Machine-learning estimates, not calculations

3C-carborundum (F$\bar{4}$3m, #216), defect pair of a substitutional Au impurity at the Si site and a substitutional Se impurity at the Si site / estimated HSE06 (remark: shallow levels aren't counted) / transition level above valence band (0/-1) 1.9 eV
bixbyite yttrium sesquioxide, defect pair of a substitutional Al impurity at the Y site and a substitutional Mo impurity at the Y site / surrogate HSE06 (remark: shallow levels aren't counted) / transition level above valence band (+2/+1) 2.68 eV
zinc-blende SiGe (F-43m), Ag on Ge's site next to interstitial Fe, an ordered alloy / ML-HSE06 (remark: shallow levels aren't counted) / transition level above valence band (+1/0) 0.23 eV
bixbyite diindium trioxide (Ia$\bar{3}$, #206), defect pair of a substitutional Ca impurity at the In site and the In self-interstitial / surrogate HSE06 / binding energy (positive if they attract) (Ca_In(-1) + In_i(+3) → Ca_In–In_i(+2)) 2.25 eV
HfO2 (Pca21), Sr on Hf's site next to interstitial Co / surrogate HSE06 / binding energy (positive if they attract) (Sr_Hf(-2) + Co_i(0) → Sr_Hf–Co_i(-2)) 0.44 eV
tetragonal HfSiO$_4$ (hafnium(IV) silicate) (I4$_1$/amd, #141), defect pair of a substitutional Al impurity at the Si site and a substitutional Mg impurity at the Si site / estimated HSE06 / binding energy (positive if they attract) (Al_Si(0) + Mg_Si(+1) → Al_Si–Mg_Si(+1)) 0.77 eV
rutile SnO2 (P42/mnm), Lu on Sn's site next to N on O's site / ML-HSE06 (remark: shallow levels aren't counted) / transition level above valence band (+3/+2) 1.24 eV
wurtzite AlN (P63mc), Sr on Al's site next to interstitial Be / estimated HSE06 / binding energy (positive if they attract) (between neutral defects) 3.22 eV
hexagonal La2O3 (P-3m1), C on O's site next to C on O's site / ML-HSE06 (remark: shallow levels aren't counted) / transition level above valence band (+2/0) 3.38 eV
zinc-blende GaAs (F-43m), interstitial Cu next to interstitial Ni / ML-estimated HSE06 / binding energy (positive if they attract) (Cu_i(-1) + Ni_i(0) → Cu_i–Ni_i(-1)) 0.36 eV
BeO (P63mc), In migration by the interstitial mechanism, wurtzite, charge +3 / ML-r2SCAN / migration barrier 1.73 eV
MoS2 (P63/mmc), O migration by the interstitial mechanism, bulk 2H, charge -2 / ML-HSE06 / migration barrier 1.65 eV
cubic diamond (carbon), defect pair of F in an interstitial position and Na in an interstitial position / estimated HSE06 / binding energy (positive if they attract) (Fermi level at the valence band's top) 1.62 eV
zincblende aluminium arsenide, defect pair of a substitutional Lu impurity at the Al site and a substitutional Si impurity at the As site / ML-HSE06 / binding energy (positive if they attract) (Fermi level at mid-gap) -0.05 eV
zincblende zinc monosulfide, vacancy-assisted diffusion of substitutional I on S sites, q = +3 / estimated r2SCAN / migration barrier 1.88 eV
low quartz (silicon(IV) oxide), defect pair of a substitutional As impurity at the Si site and a substitutional Sr impurity at the Si site / estimated HSE06 (remark: shallow levels aren't counted) / transition level above valence band (+2/+1) 0.62 eV
zircon-type ZrSiO$_4$, defect pair of a substitutional Be impurity at the Si site and Li in an interstitial position / ML-predicted HSE06 / binding energy (positive if they attract) (Be_Si(0) + Li_i(+1) → Be_Si–Li_i(+1)) 0.75 eV
wurtzite gallium mononitride, defect pair of a substitutional Be impurity at the Ga site and O in an interstitial position / ML-predicted HSE06 / binding energy (positive if they attract) (between neutral defects) 1.43 eV
bulk 2H-tungsten(IV) sulfide, Sc diffusing interstitially, q = +3 / ML-predicted HSE06 / migration barrier 1.3 eV
monoclinic zirconium(IV) oxide, Ni diffusing interstitially, q = +3 / ML-predicted r2SCAN / migration barrier 3.32 eV
zincblende gallium monophosphide, vacancy-assisted diffusion of substitutional As on Ga sites, q = -1 / surrogate r2SCAN / migration barrier 2.55 eV
α-Al2O3 (R-3c), Sr on Al's site next to Ti on Al's site / ML-HSE06 / binding energy (positive if they attract) (Sr_Al(-1) + Ti_Al(-1) → Sr_Al–Ti_Al(-2)) -0.31 eV
wurtzite zinc monoxide (P6$_3$mc, #186), defect pair of a substitutional Cu impurity at the Zn site and Cr in an interstitial position / ML-HSE06 / binding energy (positive if they attract) (Cu_Zn(0) + Cr_i(+3) → Cu_Zn–Cr_i(+3)) 0.56 eV
C-type scandium sesquioxide, defect pair of a substitutional Cl impurity at the O site and F in an interstitial position / ML-predicted HSE06 / binding energy (positive if they attract) (Cl_O(-1) + F_i(-1) → Cl_O–F_i(-2)) 0.39 eV
c-boron nitride, defect pair of Cr in an interstitial position and Fe in an interstitial position / estimated HSE06 / binding energy (positive if they attract) (Cr_i(+2) + Fe_i(+2) → Cr_i–Fe_i(+4)) -1.85 eV
monoclinic HfZrO$_4$ (hafnium zirconate) (Pc, #7), defect pair of a substitutional W impurity at the Hf site and N in an interstitial position, ordered alloy phase / surrogate HSE06 (remark: shallow levels aren't counted) / transition level above valence band (+3/+1) 2.03 eV
YOF (R-3m), La migration by the vacancy mechanism, rhombohedral, on Y's site, paired with a vacancy of Y, charge -3 / surrogate r2SCAN / migration barrier 3.16 eV
diamond-cubic Ge (Fd-3m), Zn on Ge's site next to interstitial K / ML-HSE06 / binding energy (positive if they attract) (Zn_Ge(-2) + K_i(+1) → Zn_Ge–K_i(-1)) 0.71 eV
zincblende indium monophosphide, defect pair of a substitutional W impurity at the In site and Na in an interstitial position / ML-estimated HSE06 (remark: shallow levels aren't counted) / transition level below conduction band (+1/0) 0.08 eV
zincblende zinc telluride, Fe diffusing interstitially, q = 0 / surrogate r2SCAN / migration barrier 0.41 eV
rhombohedral LaAlO3 (R-3c), Li on Al's site next to interstitial Ni / estimated HSE06 (remark: shallow levels aren't counted) / transition level above valence band (-1/-2) 4.01 eV
β-gallium sesquioxide, defect pair of a substitutional Sb impurity at the Ga site and a missing O atom / surrogate HSE06 (remark: shallow levels aren't counted) / transition level above valence band (+1/0) 3.43 eV